W10Mo9Ni9Fe6Mn6 [Immm] by ML-DFT-r2SCAN => reflectance at the dip minimum 56.3 %